Properties predicted by machine learning for real and hypothetical materials (not simulated directly).

ML-r²SCAN with HSE06's shift run on a-Hf–Ti–La–O (19 at.% Hf, 8.6 at.% Ti, 6.9 at.% La and 65.5 at.% O) (remark: a learned potential made the glass; this method failed a lab check) finished: RI at 633 nm = 2.138
ML-r²SCAN+rVV10 run on MgIn4HgTe4S4 (R-3m) finished: ab-plane hole mass = 0.70 m0